Surrogate-model predictions

Formula  Symmetry  System  Functional  Result
monoclinic HfO<sub>2</sub>  P2<sub>1</sub>/c, no. 14  La–Ba defect pair (La<sub>Hf</sub>–Ba<sub>Hf</sub>)  ML-predicted HSE06 hybrid DFT  pairing energy (> 0 is attractive) for (Ba<sub>Hf</sub>-La<sub>Hf</sub>)<sup>+</sup> formed from Ba<sub>Hf</sub><sup>+</sup> + La<sub>Hf</sub><sup>0</sup> 0.46 eV
monoclinic Ga<sub>2</sub>O<sub>3</sub>  -  Cr–vacancy defect pair (Cr<sub>i</sub>–V<sub>Ga</sub>)  ML-estimated HSE06 hybrid DFT  pairing energy (> 0 is attractive) for neutral pair from neutral constituents 7.54 eV
β-Si<sub>3</sub>N<sub>4</sub>  P6<sub>3</sub>/m, no. 176  O–Ga defect pair (O<sub>N</sub>–Ga<sub>Si</sub>)  ML-predicted HSE06 hybrid DFT  pairing energy (> 0 is attractive) for (Ga<sub>Si</sub>-O<sub>N</sub>)<sup>2-</sup> formed from Ga<sub>Si</sub><sup>-</sup> + O<sub>N</sub><sup>-</sup> -0.15 eV
zinc-blende GaAs  F-43m  Mo on Ga's site next to interstitial Be  ML-predicted HSE06 hybrid DFT  pairing energy (> 0 is attractive) for (Mo<sub>Ga</sub>-Be<sub>i</sub>)<sup>-</sup> formed from Mo<sub>Ga</sub><sup>-</sup> + Be<sub>i</sub><sup>0</sup> 0.87 eV
tetragonal ZrO<sub>2</sub>  P4<sub>2</sub>/nmc, no. 137  interstitial Ni (Ni<sub>i</sub>) diffusion, tetragonal, 2+ charge state  surrogate r2SCAN meta-GGA  migration barrier 2.3 eV
cubic Y<sub>3</sub>Al<sub>5</sub>O<sub>12</sub>  Ia-3d, no. 230  interstitial Ca (Ca<sub>i</sub>) diffusion, garnet, 2+ charge state  surrogate r2SCAN meta-GGA  migration barrier 0.85 eV
cubic diamond (C)  -  Se–Ga defect pair (Se<sub>C</sub>–Ga<sub>C</sub>)  ML-estimated HSE06 hybrid DFT  pairing energy (> 0 is attractive) for Fermi energy at mid-gap 2.39 eV
wurtzite GaN  P6<sub>3</sub>mc, no. 186  Ga–Ga defect pair (Ga<sub>i</sub>–Ga<sub>i</sub>)  ML-predicted HSE06 hybrid DFT  pairing energy (> 0 is attractive) for neutral pair from neutral constituents 1.37 eV
CdTe  F-43m  Mn migration by the interstitial mechanism, zinc-blende, charge +2  estimated r2SCAN meta-GGA  migration barrier 0.6 eV
orthorhombic Si<sub>2</sub>N<sub>2</sub>O  Cmc2<sub>1</sub>, no. 36  Ca–C defect pair (Ca<sub>Si</sub>–C<sub>N</sub>)  ML-predicted HSE06 hybrid DFT  pairing energy (> 0 is attractive) for (C<sub>N</sub>-Ca<sub>Si</sub>)<sup>+</sup> formed from C<sub>N</sub><sup>0</sup> + Ca<sub>Si</sub><sup>+</sup> 1.49 eV
zinc-blende AlAs  -  H–La defect pair (H<sub>i</sub>–La<sub>Al</sub>)  ML-estimated HSE06 hybrid DFT  pairing energy (> 0 is attractive) for (La<sub>Al</sub>-H<sub>i</sub>)<sup>-</sup> formed from La<sub>Al</sub><sup>0</sup> + H<sub>i</sub><sup>-</sup> 0.27 eV
bixbyite In<sub>2</sub>O<sub>3</sub>  -  Y–Ga defect pair (Y<sub>In</sub>–Ga<sub>In</sub>)  surrogate HSE06 hybrid DFT  pairing energy (> 0 is attractive) for (Ga<sub>In</sub>-Y<sub>In</sub>)<sup>+</sup> formed from Ga<sub>In</sub><sup>+</sup> + Y<sub>In</sub><sup>0</sup> 0.15 eV